Surrogate-model predictions for real and hypothetical materials.

Ba3ZrTiCd3Pt4O18 [P-1, #2] | ML-r²SCAN and HSE06 | high-frequency dielectric constant 4.76
Ca3Mg4AlCd2As7 [C2, #5] | ML-DFT-r2SCAN | high-frequency dielectric constant ε∞ (r2SCAN) 9.0